Crystal; Symmetry; Case; Theory; Remark; Result
a-Hf0.42Ba0.33La0.25O1.54; -; -; ML-DFT-r2SCAN; a learned potential made the glass; static dielectric constant 17.9
triclinic ordered MnCd1.5Hg0.5Ag3F12; P-1, triclinic; -; ML-DFT-HSE06; -; predicted band gap 0.23 eV
RbPaP2O6; R-3; -; ML-DFT-r2SCAN; -; hole mass 10.5 m_e
tetragonal Ta2NiRuSn2; I-42d, tetragonal; -; ML-DFT-r2SCAN; -; hole mass 0.93 m_e
amorphous Sb18Ge7Si41Te34; -; -; ML-r2SCAN+rVV10; a learned potential made the glass; density 4.61 g/cm³
triclinic LiAlO2; P-1, triclinic; -; ML-DFT-r2SCAN; -; mean lattice thermal conductivity with one isotope of each element at 300 K by the Boltzmann equation in r2SCAN 17.1 W/(m K)
TiCrB2; Amm2; (102) surface; ML-DFT-r2SCAN; -; work function 4.41 eV
GaAs–Al0.875Ga0.125As0.75Sb0.25 heterointerface grown on GaAs(001); -; -; ML-HSE06 + SOC; this method failed a lab check; electron barrier from the first layer into the second 0.08 eV
rhombohedral CaBi2ReO6; R3, rhombohedral; -; ML-DFT-r2SCAN; -; static dielectric constant 35.2
monoclinic Sr2SnAsN; P21/m, monoclinic; -; ML-DFT-r2SCAN; without LO-TO splitting; highest zone-center phonon 593 cm-1
GaP(110) contacted by ScGa2; -; -; ML-r2SCAN with HSE06 band edges; this method failed a lab check; electron barrier 1.08 eV
orthorhombic Ag2HgSiS4; Pmn21, orthorhombic; neutral sulfur monovacancy, at the S-rich extreme; ML-DFT-r2SCAN; -; formation energy 1.74 eV
triclinic H7Ir4WF44; P1, triclinic; -; ML-DFT-HSE06; -; predicted band gap 1.48 eV
triclinic Be4Si3CN8; P1, triclinic; -; ML-DFT-r2SCAN; -; hole mass 1.54 m_e
Sr2Ca2InH3Rh2; I-42m; -; ML-DFT-r2SCAN; -; predicted band gap 0.00 eV
monoclinic ordered Ta0.75Nb0.25VO5; Pm, monoclinic; -; ML-DFT-r2SCAN; -; predicted band gap 2.45 eV